Values estimated by a neural network for materials that may not exist (not calculations)

formula & symmetry & method & remark & result \\
\hline
Bi2 S2 Se1 & R$\bar{3}$m, rhombohedral & ML-HSE06 & - & electronic part of the relative permittivity (ε$_{el}$) 12.5 \\
cubic PbTe (100)/hexagonal CuScO$_2$ (11$\bar{2}$0) heterojunction & - & ML-r2SCAN+rVV10 with HSE06 band edges & - & valence-band edge of PbTe above that of CuScO$_2$ 0.83 eV \\
Bi1 O27 Sc17 & P3, trigonal & ML-r²SCAN & - & predicted bandgap energy 3.29 eV \\
a-ZrTaCH (atomic ratio Zr:Ta:C:H = 66:10:11:13, ρ = 2.044 g/cm³) & - & ML-r2SCAN+rVV10 & a learned potential made the glass & E 91 GPa \\